Estimated by a model fitted to DFT

* tetragonal tetrapalladium sulfide (110) deposited on hexagonal titanium(101̄0): surrogate r2SCAN+rVV10 work of separation 5.47 J m⁻²